Formula; Space group; Case; Theory; ΔE for site exchange of a nearby atom pair [eV]
BaMnO₂ (barium manganese oxide); P3₁21; pair of Mn_Ba and Ba_Mn antisite defects, charge: 0; ML-r2SCAN+rVV10; 3.08
Ti₄IrB₂ (titanium iridium boride); Cmcm; pair of Ir_Ti and Ti_Ir antisite defects, charge: 0; ML-DFT (r2SCAN); 2.31
Ta-Pd compound TaPd₂; P6₂22; pair of Pd_Ta and Ta_Pd antisite defects, charge: 0; ML-DFT (r2SCAN); 1.60
Pr-Ga-Bi compound PrGaBi₂; P6/mmm; pair of Bi_Ga and Ga_Bi antisite defects, charge: 0; ML-r2SCAN+rVV10; 1.22
ScPd3; I4/mmm; Pd and Sc on each other's sites, charge: 0; ML-DFT (r2SCAN); 1.91
SrZnNiF₆ (strontium zinc nickel fluoride); P3̄1c; pair of Zn_Ni and Ni_Zn antisite defects, charge: 0; ML-r2SCAN+U; 0.08
La9ScIn2; P4/mmm; La and In on each other's sites, charge: 0; ML-DFT (r2SCAN); 0.48
Cu₄AlTe₅ (copper aluminum telluride); I4̄; pair of Cu_Al and Al_Cu antisite defects, charge: 0; ML-DFT (r2SCAN); 0.40